| Compound | Space group | Case | Functional | Remark | Result |
|---|---|---|---|---|---|
| 1L-α-In2Se3 (tetrahedral In down)/Pt3Sn(111) interface | - | - | ML-r2SCAN+rVV10 | - | energy per unit area to separate the interface into unrelaxed slabs 0.49 J/m^2 |
| Ce2 N7 P3 | C2/c, No. 15 | nitrogen self-interstitial | ML-DFT-HSE06 | further charges may be stable | transition level ε(0/-) measured from the VBM 1.76 eV |
| AlF3(10-14) on a Li2O(111) substrate | - | - | ML-r2SCAN+rVV10 | this method failed a lab check | interfacial work of separation 0.74 J/m^2 |
| Sn3As2 | R-3m | (10-14) surface | ML-RPBE | - | H adsorption energy (RPBE) 0.37 eV |
| Dy2 Pt6 Si5 Zn1 | Pm, No. 6 | - | ML-DFT-r2SCAN | - | average linear thermal expansion coefficient at 300 K 9.7 ×10⁻⁶ K⁻¹ |
| P3 Si1 Zr4 | P-6m2, No. 187 | - | ML-DFT-r2SCAN | - | estimated band gap E_g 0.00 eV |
| H1 K1 O4 Te1 | P21/c, No. 14 | - | ML-DFT-r2SCAN | - | ε_s 6.9 |
| C10H8CuN2O6PV | P-1 | (011) surface | ML-DFT-r2SCAN | - | ionisation energy 6.12 eV |
| Ba2MgAgAu | P4/nmm | - | ML-DFT-r2SCAN | - | unscreened plasma frequency 2.97 eV |
| Mo1 S16 W7 | P-6m2, No. 187 | sulfur on the tungsten site | ML-DFT-HSE06 | further charges may be stable | transition level ε(0/-) measured from the VBM 0.90 eV |
| Au1 In3 Mg6 | P21/m, No. 11 | - | ML-DFT-r2SCAN | - | unscreened plasma frequency 5.63 eV |
| Fm-3m PbF2(110) on C2/m BiSe2(100) | - | - | ML-r2SCAN+rVV10 | this method failed a lab check | interfacial work of separation 0.50 J/m^2 |